Machine-learning estimates, not calculations

estimated r2SCAN run on ZnS (F-43m, no. 216), migration of the bromine interstitial, zinc-blende, q = +1 finished: migration barrier = 0.65 eV
ML-HSE06 run on sapphire (Al2O3), complex of boron incorporated on the aluminum sublattice and tantalum incorporated on the aluminum sublattice finished: binding energy (positive if they attract) (Fermi level at the valence band's top) = -0.47 eV
ML-predicted r2SCAN run on GaSb, migration of the tin interstitial, q = +2 finished: migration barrier = 1.14 eV
estimated HSE06 run on bixbyite In2O3, complex of lithium incorporated on the indium sublattice and phosphorus incorporated on the indium sublattice (remark: shallow levels aren't counted) finished: transition level above valence band (+2/+1) = 0.63 eV